PtTe/1L-ZrNCl by ML-r²SCAN+rVV10 => unrelaxed work of separation W_sep 0.23 J/m^2
monolayer SnO on RuAl(110) by ML-r²SCAN+rVV10 => unrelaxed work of separation W_sep 2.01 J/m^2
Sn (101)/1L-Sb2Te3 by ML-r²SCAN+rVV10 => unrelaxed work of separation W_sep 0.44 J/m^2
Ru (10-11)/1L-WSi2N4 by ML-r²SCAN+rVV10 => unrelaxed work of separation W_sep 0.61 J/m^2
ZrC (100)/1L-WSSe (S side down) by ML-r²SCAN+rVV10 => unrelaxed work of separation W_sep 0.54 J/m^2
PtTe/1L-BiOBr by ML-r²SCAN+rVV10 => unrelaxed work of separation W_sep 0.24 J/m^2
Ag (110)/1L-PdSe2 by ML-r²SCAN+rVV10 => unrelaxed work of separation W_sep 1.00 J/m^2
Zn (10-10)/1L-Sb2Te3 by ML-r²SCAN+rVV10 => unrelaxed work of separation W_sep 0.45 J/m^2
TaSe2/1L-PbI2 by ML-r²SCAN+rVV10 => unrelaxed work of separation W_sep 0.20 J/m^2
CoSi2 (110)/1L-antimonene by ML-r²SCAN+rVV10 => unrelaxed work of separation W_sep 1.36 J/m^2
Cr (110)/1L-WSe2 by ML-r²SCAN+rVV10 => unrelaxed work of separation W_sep 1.42 J/m^2
PdBi2/1L-PdS2 by ML-r²SCAN+rVV10 => unrelaxed work of separation W_sep 0.39 J/m^2
Mg (10-10)/1L-SnS2 by ML-r²SCAN+rVV10 => unrelaxed work of separation W_sep 7.20 J/m^2
monolayer phosphorene on TaN(110) by ML-r²SCAN+rVV10 => unrelaxed work of separation W_sep 3.22 J/m^2
Cu (100)/1L-SnS by ML-r²SCAN+rVV10 => unrelaxed work of separation W_sep 1.10 J/m^2
Hf (0001)/1L-MoSSe (S side down) by ML-r²SCAN+rVV10 => unrelaxed work of separation W_sep 3.27 J/m^2